Surrogate-model predictions

We ran estimated r2SCAN+rVV10 on a NdMg2 (110) [Fd-3m]/CsAu (110) [Pm-3m] junction (remark: this method failed a lab check: work of separation) and found that its work of separation (WoS) is 1.1 J/m^2.
We ran estimated r2SCAN+rVV10 on a Si (100) [Fd-3m]/KMgF3 (110) [Pm-3m] junction and found that its work of separation (WoS) is 1.1 J/m^2.
When an In (001) [I4/mmm]/Hf5Ge3 (10-10) [P63/mcm] junction is calculated with estimated r2SCAN+rVV10, the work of separation (WoS) is 2.6 J/m^2.
We ran estimated r2SCAN+rVV10 on a Ni3P (110) [I-4]/InAs (100) [F-43m] junction (remark: this method failed a lab check: work of separation) and found that its work of separation (WoS) is 1.5 J/m^2.
When a FeNi (001) [P4/mmm]/LiZnN (110) [F-43m] junction is calculated with estimated r2SCAN+rVV10 (remark: this method failed a lab check: work of separation), the work of separation (WoS) is 2.8 J/m^2.
We ran estimated r2SCAN+rVV10 on a ZrRu (100) [Pm-3m]/ErAs (100) [Fm-3m] junction and found that its work of separation (WoS) is 2.8 J/m^2.
When a ZrGe (010) [Pnma]/Nb3Te (110) [Pm-3n] junction is calculated with estimated r2SCAN+rVV10, the work of separation (WoS) is 3.9 J/m^2.
When I4/mcm Ta2Ni(211) on Fm-3m Ag(110) is calculated with estimated r2SCAN+rVV10, the work of separation (WoS) is 2.9 J/m^2.
We ran estimated r2SCAN+rVV10 on an AlTi4N3 (0001) [P63/mmc]/CaMg2N2 (0001) [P-3m1] junction (remark: this method failed a lab check: work of separation) and found that its work of separation (WoS) is 1.2 J/m^2.
When an YTaO4 (001) [P2/c]/CdP2 (100) [Pna21] junction is calculated with estimated r2SCAN+rVV10, the work of separation (WoS) is 0.8 J/m^2.
We ran estimated r2SCAN+rVV10 on a NiGe (101) [Pnma]/RbLaS2 (10-14) [R-3m] junction (remark: this method failed a lab check: work of separation) and found that its work of separation (WoS) is 0.9 J/m^2.
We ran estimated r2SCAN+rVV10 on a Lu (0001) [P63/mmc]/Y2BiO2 (101) [I4/mmm] junction and found that its work of separation (WoS) is 2.3 J/m^2.
When a Pd2B (010) [Pnnm]/Bi2MgO6 (100) [P42/mnm] junction is calculated with estimated r2SCAN+rVV10 (remark: this method failed a lab check: work of separation), the work of separation (WoS) is 4.5 J/m^2.
We ran estimated r2SCAN+rVV10 on a CuSe2 (001) [Pnnm]/CsCuO (110) [Cmcm] junction (remark: this method failed a lab check: work of separation) and found that its work of separation (WoS) is 0.5 J/m^2.
We ran estimated r2SCAN+rVV10 on a TaNi2 (110) [I4/mmm]/LiGa (111) [Fd-3m] junction and found that its work of separation (WoS) is 2.5 J/m^2.
When an In (101) [I4/mmm]/SrHBr (001) [P4/nmm] junction is calculated with estimated r2SCAN+rVV10 (remark: this method failed a lab check: work of separation), the work of separation (WoS) is 0.2 J/m^2.
When a ZrSe3 (001) [P21/m]/Si3Ge (112) [P-4m2] [diamond structure (110)] junction is calculated with estimated r2SCAN+rVV10, the work of separation (WoS) is 0.7 J/m^2.
We ran estimated r2SCAN+rVV10 on a SrRuO3 (100) [Pnma]/Nb2Se3 (10-1) [P21/m] junction and found that its work of separation (WoS) is 0.9 J/m^2.
We ran estimated r2SCAN+rVV10 on a CeO2 (110) [Fm-3m]/Cu2ZnSnSe4 (100) [I-4] junction and found that its work of separation (WoS) is 0.4 J/m^2.
When P-421c Pd4Se(100) on C2/c BiO2(100) is calculated with estimated r2SCAN+rVV10 (remark: this method failed a lab check: work of separation), the work of separation (WoS) is 1.7 J/m^2.
When a Cu3Al (001) [Pmmn]/AlB2 (0001) [P6/mmm] junction is calculated with estimated r2SCAN+rVV10, the work of separation (WoS) is 3 J/m^2.
We ran estimated r2SCAN+rVV10 on Ce (001)/LiYF4 (101) (scheelite structure) (remark: this method failed a lab check: a work of adhesion's change between two substrates) and found that its interfacial cleavage energy is 0.8 J/m^2.
When a NdPt2 (110) [Fd-3m]/Ta2C (0001) [P-3m1] junction is calculated with estimated r2SCAN+rVV10, the work of separation (WoS) is 4.3 J/m^2.
We ran estimated r2SCAN+rVV10 on a Pa (101) [I4/mmm]/TiGe2 (111) [Fddd] junction and found that its work of separation (WoS) is 3.3 J/m^2.